# Predictions of a model fitted to DFT for materials that may not exist

formula & method & remark & work of separation [J/m2] \\
\hline
tetragonal AgAlTe$_{2}$ (103)/tetragonal BaTiO$_{3}$ (110) stack, fit 2 & ML-r2SCAN+rVV10 & this method failed a lab check & 1.03 \\
cubic HfN (100)/orthorhombic Ag$_{3}$PS$_{4}$ (100) stack & ML-r2SCAN+rVV10 & this method failed a lab check & 1.63 \\
hexagonal Pd$_{2}$Si (11$\bar{2}$1)/cubic Mg$_{2}$Si (111) stack & ML-r2SCAN+rVV10 & this method failed a lab check & 1.59 \\
Pnma SnSe(100) on C2/c Bi2Ti4O11(20-1), fit 2 & ML-r2SCAN+rVV10 & this method failed a lab check & 0.36 \\
rhombohedral MgPdF$_{6}$ (01$\bar{1}$2)/orthorhombic HfGe$_{2}$ (001) stack, fit 3 & ML-r2SCAN+rVV10 & this method failed a lab check & 3.23 \\
P-3m1 ZrTe2(0001) on I4/m Ba2CaWO6(001), fit 2 & ML-r2SCAN+rVV10 & this method failed a lab check & 0.42 \\
InSe (0001) [P$\bar{6}$m2]/cubic CoSi$_{2}$ (110) stack & ML-r2SCAN+rVV10 & this method failed a lab check & 0.46 \\
rhombohedral MoS$_{2}$ (0001)/cubic Li$_{2}$O (111) stack & ML-r2SCAN+rVV10 & this method failed a lab check & 0.34 \\
tetragonal RuO$_{2}$ (100)/cubic Cu (100) stack, fit 2 & ML-r2SCAN+rVV10 & this method failed a lab check & 1.91 \\
trigonal Ta$_{2}$C (01$\bar{1}$1)/rhombohedral InBO$_{3}$ (10$\bar{1}$4) stack & ML-r2SCAN+rVV10 & this method failed a lab check & 2.09 \\
tetragonal CuAl$_{2}$ (110)/NbSnGe (110) [F$\bar{4}$3m] stack & ML-r2SCAN+rVV10 & this method failed a lab check & 2.38 \\
cubic InAs (111)A/cubic AlP (110) stack & ML-r2SCAN+rVV10 & this method failed a lab check & 0.87 \\